Estimates, from a fitted model

# ML-estimated electrical resistivity [μΩ cm]; ML-estimated modulus of rigidity [gigapascals]; ML-estimated atomic volume [Å³]
Ti4Pd2O: 287 62 14.12
TmSiC4: 50 80 11.48
MgB$_{1.95}$C$_{0.05}$: 12.6 120 9.64
Zr$_3$Si$_{0.26}$Ge$_{0.74}$C$_2$ (P6$_3$/mmc, #194): 39.3 115 15.04
ScGeRh2: 43.5 74 14.86
Tb2Zr3Si4 (P41212): 78 73 19.68
Nb$_2$HoB$_2$N: 39.9 145 12.39
Zn$_{11}$Sc$_2$: 16.4 58 15.98
C$_4$CePt$_4$: 100 52 14.47
MnFe$_2$B$_2$: 78 125 8.95
Co2AlC: 43.0 92 10.07
Ta$_5$Si$_{0.2}$As$_{2.8}$ (I4/mcm, #140): 197 88 16.81
Ge$_3$V: 96 91 15.74
FeSb: 265 57 17.70
Re$_6$Tb$_4$O$_{19}$: 247 85 12.08
Sn$_3$N: 74 25.1 22.2